Estimates for ideal, clean interfaces

ML-r²SCAN+rVV10 predicts that the Pnma FeB(110)/I4/mmm Ba₃In₂O₆(001) interface (remark: this method failed a lab check: work of separation) has a work of separation of 1.33 J/m².